Values estimated by a neural network for materials that may not exist (not simulated directly).

formula, space group, method, incompressibility [GPa]
Mg₅TaN₄, C2/c, ML-r2SCAN, 106